Estimates, from a fitted model

For each compound: ML-estimated bulk modulus [GPa]; ML-estimated mean atomic volume [Å³]
V$_{0.6}$Mo$_{0.4}$, 213 14.40
MgAlAu$_2$, 107 17.34
Sc3S4, 81 19.74
Cu2.7Pb0.3N0.98O0.05, 108 13.38
Co0.2Ca2.8S4 (Fd-3m), 55 23.3
RbAlSiO4, 54 15.14
Eu2InP3, 57 25.0
NbH$_5$, 41.7 7.77